hexagonal Zr(10-11)/cubic CsAu(110) junction, lattice match 2
functional: ML-r2SCAN+rVV10
remark: this method failed a lab check
W_sep: 1.44 J/m²

P63/mmc Sm(0001) on R-3c InF3(0001)
functional: ML-r2SCAN+rVV10
remark: this method failed a lab check
W_sep: 4.27 J/m²

hexagonal Dy(0001)/tetragonal BaTiO3(110) junction, lattice match 4
functional: ML-r2SCAN+rVV10
remark: this method failed a lab check
W_sep: 2.56 J/m²

cubic CuAu3(110)/W(110) (Im-3m) junction, lattice match 2
functional: ML-r2SCAN+rVV10
remark: this method failed a lab check
W_sep: 3.92 J/m²

rhombohedral Bi2Se3(0001)/cubic Mo3Al2C(110) junction
functional: ML-r2SCAN+rVV10
remark: this method failed a lab check
W_sep: 1.76 J/m²

cubic PdAs2(100)/cubic CoCr2O4(100) junction
functional: ML-r2SCAN+rVV10
remark: this method failed a lab check
W_sep: 1.48 J/m²

hexagonal MoS2(0001)/hexagonal GaN(10-10) junction
functional: ML-r2SCAN+rVV10
remark: this method failed a lab check
W_sep: 0.44 J/m²

TiO2(112) (I41/amd)/tetragonal Si3Ge(112) [diamond structure (110)] junction, lattice match 3
functional: ML-r2SCAN+rVV10
remark: this method failed a lab check
W_sep: 1.40 J/m²